These calculated values have been blurred a little, so none is exact.

For the binding energy for Sb_{Si} (q = +1) + F_{i} (q = +1) -> (Sb_{Si}–F_{i}) (q = +2) (positive if bound) for Sb on Si's site next to interstitial F in diamond cubic Si (Fd-3m), the approximate HSE06 value is about -0.6 eV.
The binding energy for Fermi energy at the valence band edge (positive if bound) for the Sc_{Al}–Sc_{Al} center in aluminum nitride AlN, according to approximate HSE06, is -0.26 eV.
Note that the approximate PBE0 binding energy for Al_{Zr} (q = -1) + Ta_{Hf} (q = -4) -> (Al_{Zr}–Ta_{Hf}) (q = -5) (positive if bound) for Al on Zr's site next to Ta on Hf's site in HfZrO4 (Pc, an ordered alloy) (remark: some electrons of Al_Zr–Ta_Hf(-5) may be the host's own; Al_Zr–Ta_Hf(-5) may not be converged; some electrons of Ta_Hf(-4) may be the host's own) is about -0.42 eV.
Approximate r2SCAN | the La_{Hf}–La_{Hf} center in zircon-type HfSiO4 | binding energy for La_{Hf} (q = 0) + La_{Hf} (q = 0) -> (La_{Hf}–La_{Hf}) (q = 0) (positive if bound) | 0.02 eV
With the approximate PBE0 functional, the binding energy for F_{O} (q = +1) + Y_{Zr} (q = -1) -> (F_{O}–Y_{Zr}) (q = 0) (positive if bound) for F on O's site next to Y on Zr's site in monoclinic ZrO2 (P21/c) works out to 0.71 eV.
The approximate HSE06 data give the binding energy for Al_{C} (q = -1) + N_{C} (q = +1) -> (Al_{C}–N_{C}) (q = 0) (positive if bound) for the N_{C}–Al_{C} center in C (Fd-3m) as about 2.76 eV.
Approximate HSE06 puts the binding energy for Fermi energy at mid-gap (positive if bound) for the V_{O}–P_{Ge} center in hexagonal GeO2 at -1.1 eV.
Note that the approximate r2SCAN binding energy for H_{i} (q = -1) + O_{i} (q = 0) -> (H_{i}–O_{i}) (q = -1) (positive if bound) for the O_{i}–H_{i} center in zinc-blende SiGe (chemically ordered alloy) is 0.5 eV.
If you need the binding energy for Sc_{Hf} (q = -1) + Y_{Hf} (q = -1) -> (Sc_{Hf}–Y_{Hf}) (q = -2) (positive if bound) for the Y_{Hf}–Sc_{Hf} center in monoclinic HfO2 (P2_1/c), approximate HSE06 gives about -0.3 eV.
Our approximate r2SCAN estimate of the binding energy for F_{O} (q = +1) + N_{O} (q = 0) -> (F_{O}–N_{O}) (q = +1) (positive if bound) for the N_{O}–F_{O} center in zinc oxide ZnO is about 0.04 eV.
For reference, the approximate r2SCAN binding energy for C_{O} (q = +4) + N_{O} (q = -1) -> (C_{O}–N_{O}) (q = +3) (positive if bound) for C on O's site next to N on O's site in bixbyite In2O3 (Ia-3) (remark: the host may rearrange around C_O(+4)) is about 4.05 eV.
Approximate r2SCAN binding energy for As_{N} (q = +1) + Li_{Ga} (q = 0) -> (As_{N}–Li_{Ga}) (q = +1) (positive if bound) for the Li_{Ga}–As_{N} center in gallium nitride GaN (remark: As_N–Li_Ga can rearrange into a lower defect): 2.5 eV.
For the Si_{Hf}–Ca_{Hf} center in monoclinic HfO2 (P2_1/c) (remark: the host may rearrange around Ca_Hf–Si_Hf(+1); a lower state of Ca_Hf–Si_Hf(+1) may be missing; the host may rearrange around Ca_Hf(0)), the approximate HSE06 binding energy for Ca_{Hf} (q = 0) + Si_{Hf} (q = +1) -> (Ca_{Hf}–Si_{Hf}) (q = +1) (positive if bound) is 1.48 eV.
Within the approximate HSE06 approximation, the binding energy for Zn_{In} (q = 0) + V_{In} (q = +1) -> (Zn_{In}–V_{In}) (q = +1) (positive if bound) for the V_{In}–Zn_{In} center in cubic In2O3 (remark: the host may rearrange around Zn_In–v_In(+1); the host may rearrange around v_In(+1)) takes the value 1.8 eV.
The binding energy for Fermi energy at the valence band edge (positive if bound) that approximate HSE06 assigns to the O_{i}–Te_{Si} center in Si is about -0.11 eV.
We report the approximate HSE06 binding energy for Al_{C} (q = 0) + Sn_{C} (q = 0) -> (Al_{C}–Sn_{C}) (q = 0) (positive if bound) for Al on C's site next to Sn on C's site in C (Fd-3m) as about 0.4 eV.
